Surrogate-model predictions

* P63/mmc Ti2InN(0001) on I4/mcm TlInSe2(100): estimated r2SCAN+rVV10 (remark: this method failed a lab check: work of separation) work of separation 2.31 J/m²
* Pm-3m TbHg(100) on R-3c LaCuO3(11-20): estimated r2SCAN+rVV10 work of separation 5.56 J/m²